Values estimated by a neural network for materials that may not exist (not calculations):

1. ZnS<sub>0.125</sub>Se<sub>0.875</sub>/AlAs on a (001) ZnSe substrate: ML-HSE06 + SOC predicted band gap E<sub>g</sub> of ZnS<sub>0.125</sub>Se<sub>0.875</sub> 2.4 eV
2. AlAs0.6875P0.3125/AlAs on InP(001): ML-HSE06 + SOC predicted band gap E<sub>g</sub> of AlAs<sub>0.6875</sub>P<sub>0.3125</sub> 1.6 eV
3. Al<sub>0.375</sub>Ga<sub>0.625</sub>As<sub>0.9375</sub>P<sub>0.0625</sub>/Al<sub>0.625</sub>Ga<sub>0.375</sub>As<sub>0.6875</sub>Sb<sub>0.3125</sub> on a (001) InP substrate: ML-HSE06 + SOC predicted band gap E<sub>g</sub> of Al<sub>0.375</sub>Ga<sub>0.625</sub>As<sub>0.9375</sub>P<sub>0.0625</sub> 1.2 eV
4. Zn0.875Mg0.125S/Zn0.75Mg0.25S on Zn0.5625Mg0.4375S(001): ML-HSE06 + SOC predicted band gap E<sub>g</sub> of Zn<sub>0.875</sub>Mg<sub>0.125</sub>S 3.4 eV
5. Ge<sub>0.875</sub>Sn<sub>0.125</sub>/Al<sub>0.5625</sub>Ga<sub>0.4375</sub>As on a (001) In<sub>0.6875</sub>Ga<sub>0.3125</sub>P substrate: ML-HSE06 + SOC predicted band gap E<sub>g</sub> of Ge<sub>0.875</sub>Sn<sub>0.125</sub> 0.29 eV
6. GaP/Al<sub>0.875</sub>Ga<sub>0.125</sub>As<sub>0.0625</sub>P<sub>0.9375</sub> on a (001) In<sub>0.0625</sub>Ga<sub>0.9375</sub>P substrate: ML-HSE06 + SOC predicted band gap E<sub>g</sub> of GaP 2.2 eV
7. Si<sub>0.84375</sub>Ge<sub>0.09375</sub>Sn<sub>0.0625</sub>/Si on a (001) Si<sub>0.28125</sub>Ge<sub>0.71875</sub> substrate: ML-HSE06 + SOC predicted band gap E<sub>g</sub> of Si<sub>0.84375</sub>Ge<sub>0.09375</sub>Sn<sub>0.0625</sub> 0.8 eV
8. Cd0.875Mg0.125Te/Hg0.125Zn0.375Cd0.5Te on CdTe(001): ML-HSE06 + SOC predicted band gap E<sub>g</sub> of Cd<sub>0.875</sub>Mg<sub>0.125</sub>Te 1.5 eV
9. CdSe<sub>0.3125</sub>Te<sub>0.6875</sub>/In<sub>0.125</sub>Al<sub>0.875</sub>Sb on a (001) GaSb substrate: ML-HSE06 + SOC predicted band gap E<sub>g</sub> of CdSe<sub>0.3125</sub>Te<sub>0.6875</sub> 1.0 eV
10. In0.625Al0.0625Ga0.3125As/In0.4375Al0.25Ga0.3125As0.1875Sb0.8125 on In0.55Ga0.45As(110): ML-HSE06 + SOC predicted band gap E<sub>g</sub> of In<sub>0.625</sub>Al<sub>0.0625</sub>Ga<sub>0.3125</sub>As 0.6 eV
11. ZnS<sub>0.5625</sub>Te<sub>0.4375</sub>/In<sub>0.1875</sub>Al<sub>0.375</sub>Ga<sub>0.4375</sub>As on a (110) GaP substrate: ML-HSE06 + SOC predicted band gap E<sub>g</sub> of ZnS<sub>0.5625</sub>Te<sub>0.4375</sub> 1.6 eV
12. In<sub>0.5</sub>Al<sub>0.1875</sub>Ga<sub>0.3125</sub>As/Al<sub>0.6875</sub>Ga<sub>0.3125</sub>As<sub>0.5625</sub>P<sub>0.4375</sub> on a (001) InP substrate: ML-HSE06 + SOC predicted band gap E<sub>g</sub> of In<sub>0.5</sub>Al<sub>0.1875</sub>Ga<sub>0.3125</sub>As 0.9 eV
13. AlAs/Al<sub>0.4375</sub>Ga<sub>0.5625</sub>As<sub>0.5</sub>P<sub>0.5</sub> on a (001) In<sub>0.3125</sub>Ga<sub>0.6875</sub>P substrate: ML-HSE06 + SOC predicted band gap E<sub>g</sub> of AlAs 1.9 eV
14. Al<sub>0.125</sub>Ga<sub>0.875</sub>As/In<sub>0.4375</sub>Ga<sub>0.5625</sub>As<sub>0.8125</sub>P<sub>0.1875</sub> on a (001) GaAs substrate: ML-HSE06 + SOC predicted band gap E<sub>g</sub> of Al<sub>0.125</sub>Ga<sub>0.875</sub>As 1.4 eV
15. Ge<sub>0.90625</sub>Sn<sub>0.09375</sub>/Si<sub>0.625</sub>Ge<sub>0.375</sub> on a (001) Si substrate: ML-HSE06 + SOC predicted band gap E<sub>g</sub> of Ge<sub>0.90625</sub>Sn<sub>0.09375</sub> 0.24 eV
16. Ge/ZnS on a (001) Si<sub>0.5</sub>Ge<sub>0.5</sub> substrate: ML-HSE06 + SOC predicted band gap E<sub>g</sub> of Ge 0.7 eV
17. In<sub>0.8125</sub>Ga<sub>0.1875</sub>As<sub>0.5625</sub>P<sub>0.4375</sub>/In<sub>0.9375</sub>Al<sub>0.0625</sub>P on a (001) GaAs substrate: ML-HSE06 + SOC predicted band gap E<sub>g</sub> of In<sub>0.8125</sub>Ga<sub>0.1875</sub>As<sub>0.5625</sub>P<sub>0.4375</sub> 0.9 eV
18. In<sub>0.4375</sub>Al<sub>0.5625</sub>As<sub>0.9375</sub>P<sub>0.0625</sub>/AlAs on a (001) GaAs substrate: ML-HSE06 + SOC predicted band gap E<sub>g</sub> of In<sub>0.4375</sub>Al<sub>0.5625</sub>As<sub>0.9375</sub>P<sub>0.0625</sub> 1.7 eV
19. Zn<sub>0.25</sub>Cd<sub>0.75</sub>Se/GaAs<sub>0.0625</sub>Sb<sub>0.9375</sub> on a (001) Zn<sub>0.125</sub>Cd<sub>0.875</sub>Se substrate: ML-HSE06 + SOC predicted band gap E<sub>g</sub> of Zn<sub>0.25</sub>Cd<sub>0.75</sub>Se 1.5 eV
20. Hg<sub>0.4375</sub>Cd<sub>0.5625</sub>Se/ZnTe on a (110) GaSb substrate: ML-HSE06 + SOC predicted band gap E<sub>g</sub> of Hg<sub>0.4375</sub>Cd<sub>0.5625</sub>Se 0.6 eV
21. Zn<sub>0.625</sub>Mg<sub>0.375</sub>S<sub>0.9375</sub>Te<sub>0.0625</sub>/AlAs<sub>0.8125</sub>Sb<sub>0.1875</sub> on a (110) GaAs substrate: ML-HSE06 + SOC predicted band gap E<sub>g</sub> of Zn<sub>0.625</sub>Mg<sub>0.375</sub>S<sub>0.9375</sub>Te<sub>0.0625</sub> 2.8 eV
22. Cd<sub>0.3125</sub>Mg<sub>0.6875</sub>S/Al<sub>0.125</sub>Ga<sub>0.875</sub>Sb on a (001) GaAs substrate: ML-HSE06 + SOC predicted band gap E<sub>g</sub> of Cd<sub>0.3125</sub>Mg<sub>0.6875</sub>S 3.4 eV
23. In0.375Al0.625As0.4375Sb0.5625/GaSb on GaSb(001): ML-HSE06 + SOC predicted band gap E<sub>g</sub> of In<sub>0.375</sub>Al<sub>0.625</sub>As<sub>0.4375</sub>Sb<sub>0.5625</sub> 1.2 eV
24. Al<sub>0.5625</sub>Ga<sub>0.4375</sub>As<sub>0.625</sub>Sb<sub>0.375</sub>/Hg<sub>0.125</sub>Mg<sub>0.875</sub>S on a (001) GaAs<sub>0.375</sub>Sb<sub>0.625</sub> substrate: ML-HSE06 + SOC predicted band gap E<sub>g</sub> of Al<sub>0.5625</sub>Ga<sub>0.4375</sub>As<sub>0.625</sub>Sb<sub>0.375</sub> 1.4 eV